Surrogate-model predictions for possibly hypothetical materials.

* CaSc5Ge3B3O19 (space group Cmcm, no. 63): ML-r²SCAN shifted to the HSE06 gap linear absorption coefficient (direct transitions, 589 nm) 0.0 per μm
* CsAg2AlF6 (space group R-3, no. 148): ML-r²SCAN shifted to the HSE06 gap linear absorption coefficient (direct transitions, 589 nm) 0.0 per μm
* CuMgCaF6 (space group P42nm): ML-r²SCAN shifted to the HSE06 gap linear absorption coefficient (direct transitions, 589 nm) 0.0 per μm
* AcVO3 (space group Imma): ML-r²SCAN+U shifted to the HSE06 gap linear absorption coefficient (direct transitions, 589 nm) 0.0 per μm
* AlTa2VO6 (space group P1, no. 1): ML-r²SCAN+U shifted to the HSE06 gap linear absorption coefficient (direct transitions, 589 nm) 7.7 per μm
* K3Rb2Co2AuF14 (space group P4_2/nmc, no. 137): ML-r²SCAN+U shifted to the HSE06 gap linear absorption coefficient (direct transitions, 589 nm) 0.0 per μm
* NaZr2GeF11 (space group C2/m, no. 12): ML-r²SCAN+U shifted to the HSE06 gap linear absorption coefficient (direct transitions, 589 nm) 0.0 per μm
* C14H14Tb2Na2F5 (space group Pc): ML-r²SCAN+rVV10 shifted to the HSE06 gap linear absorption coefficient (direct transitions, 589 nm) 0.0 per μm